Estimates, from a fitted model

Columns: ML-estimated band gap [eV]; ML-estimated energy of formation [eV/atom]; ML-estimated room-temperature thermal conductivity [W/(m K)]
TlBr3: 2.18 -0.58 0.433
cesium silver bromide Cs0.02Ag0.98Br: 2.65 -0.54 0.80
RbDyO0.08S1.92: 3.76 -2.15 2.14
NaCuPSe3: 1.96 -0.51 0.94
Ge0.9Sn0.1S: 1.51 -0.35 1.07
lutetium praseodymium vanadium oxide Lu0.1Pr0.9VO4: 3.35 -3.15 5.9
CuSbPbS2Se: 1.07 -0.37 0.54
Ge0.11TePb0.89: 0.29 -0.34 1.41
Ca4C6O13: 4.63 -2.21 3.41
WSe1.78Te0.22 [P-6m2]: 1.52 -0.57 16.8
Zr0.6Cu0.05Te3Ge0.4: 0.52 -0.55 0.82
lead strontium selenide Pb0.61Sr0.39Se: 1.34 -1.19 0.96
Lu7O5Cl11 [C2]: 6.26 -3.08 3.25
rubidium cesium bromide Rb0.98Cs0.02Br [Pm-3m]: 7.12 -2.04 1.94
Co4P2Br3 [Pa-3]: 1.48 -0.53 2.57
Ag0.96Cu0.04BiPbSe3: 0.32 -0.34 0.395
nickel zinc telluride NiZn3Te4 [F-43m]: 0.91 -0.44 2.27
Sr2Cu(GaO3)2 [C2/m]: 2.69 -2.37 2.87
SrHO0.1I0.9: 4.23 -1.44 1.28
CsK(PSe4)2: 2.29 -0.56 0.67
Fe1.88Ni0.12O3: 2.12 -1.68 8.7
ErInO9Te2: 3.27 -1.87 2.97
Ho2S0.15O2.85 [Ia-3]: 4.99 -3.88 6.0
indium gallium copper selenide In1.8Ga0.2CuSe4: 1.09 -0.56 2.18